Approximate values: calculated results with some random noise added.

For a system consisting of vacancy-mediated oxygen diffusion on the carbon sublattice in 4H-SiC (charge state +2), the approximate HSE06 hybrid DFT top of the highest hop in which the guest moves is about 2.1 eV.
The predicted top of the highest hop in which the guest moves for Zn migration by the vacancy mechanism in Au (Fm-3m, fcc, on Au's site, paired with a vacancy of Au), using approximate r2SCAN meta-GGA, is about 0.14 eV.
Our approximate HSE06 hybrid DFT estimate of the top of the highest hop in which the guest moves for Si migration by the vacancy mechanism in GaAs (F-43m, zinc-blende, on Ga's site, paired with a vacancy of Ga, charge -2) is about 2.53 eV.
For the top of the highest hop in which the guest moves for As migration by the vacancy mechanism in GaP (F-43m, zinc-blende, on P's site, paired with a vacancy of P, charge -1), the approximate r2SCAN meta-GGA value is about 2.5 eV.
Note that the approximate r2SCAN meta-GGA top of the highest hop in which the guest moves for vacancy-mediated silver diffusion on the molybdenum sublattice in bcc Mo is 0.64 eV.
Question: For Ru migration by the vacancy mechanism in Mo (Im-3m, bcc, on Mo's site, paired with a vacancy of Mo), what is the top of the highest hop in which the guest moves in approximate r2SCAN meta-GGA? Answer: 1.2 eV.
Result for vacancy-mediated silicon diffusion on the titanium sublattice in hcp Ti, approximate r2SCAN meta-GGA level, top of the highest hop in which the guest moves: 1.43 eV.
Property: top of the highest hop in which the guest moves; system: vacancy-mediated gallium diffusion on the zirconium sublattice in rock-salt ZrN (remark: The lowest form has the vacancy as far from the guest as the definition allows, so they may repel, and be kept together only by the definition); approximate r2SCAN meta-GGA value: 0.60 eV.
Result for vacancy-mediated fluorine diffusion on the oxygen sublattice in rutile GeO2 (charge state +1), approximate HSE06 hybrid DFT level, top of the highest hop in which the guest moves: 3.61 eV.
Approximate HSE06 hybrid DFT top of the highest hop in which the guest moves for vacancy-mediated oxygen diffusion on the silicon sublattice in 3C-SiC (charge state 0, unpaired electrons: 2) (remark: The search reached its limit of time before it had tried every likely hop, so a lower path is likelier than usual; In r2SCAN the search met a form with two or more host atoms on other elements' sites, 4.7 eV under the path's top; The r2SCAN search in 128 sites also met a path whose top is at only about 6.1 eV; If the spin changes on the way, to 0 unpaired electrons, the barrier in r2SCAN could be as low as 4.90 eV, or lower if opposite spins part; If the spin changes on the way, to 0 unpaired electrons, the barrier in HSE06 could be as low as 5.23 eV, or lower if opposite spins part; In r2SCAN, in the smaller cell, this record's own spin lies at only 5.03 eV at the highest saddle of the path with 0 unpaired electrons): 7.1 eV.
The top of the highest hop in which the guest moves that approximate r2SCAN meta-GGA assigns to vacancy-mediated cobalt diffusion on the tantalum sublattice in rock-salt TaC (remark: The search reached its limit of time before it had tried every likely hop, so a lower path is likelier than usual; The lowest form has the vacancy as far from the guest as the definition allows, so they may repel, and be kept together only by the definition) is 1.02 eV.
Modelling Mo migration by the vacancy mechanism in Al (Fm-3m, fcc, on Al's site, paired with a vacancy of Al) with approximate r2SCAN meta-GGA, one finds that the top of the highest hop in which the guest moves is 2.45 eV.
Approximate r2SCAN meta-GGA predicts the top of the highest hop in which the guest moves for vacancy-mediated vanadium diffusion on the gold sublattice in fcc Au to be 1.07 eV.
Turning to vacancy-mediated gallium diffusion on the silver sublattice in fcc Ag, the approximate r2SCAN meta-GGA top of the highest hop in which the guest moves amounts to 0.53 eV.
The approximate HSE06 hybrid DFT data give the top of the highest hop in which the guest moves for Mg migration by the vacancy mechanism in Ga2O3 (C2/m, β-phase, on Ga's site, paired with a vacancy of Ga, charge -4) (remark: The guest and the vacancy have formal charges of one sign, so they may repel, and be kept together only by the definition) as about 2.17 eV.
For the top of the highest hop in which the guest moves of vacancy-mediated boron diffusion on the carbon sublattice in 4H-SiC (charge state +1), approximate HSE06 hybrid DFT yields 4.15 eV.
The approximate r2SCAN meta-GGA data give the top of the highest hop in which the guest moves for vacancy-mediated silver diffusion on the molybdenum sublattice in bcc Mo as about 0.5 eV.
The approximate HSE06 hybrid DFT prediction for the top of the highest hop in which the guest moves of vacancy-mediated magnesium diffusion on the lanthanum sublattice in hexagonal La2O3 (charge state -4) (remark: The guest and the vacancy have formal charges of one sign, so they may repel, and be kept together only by the definition) is 0.87 eV.
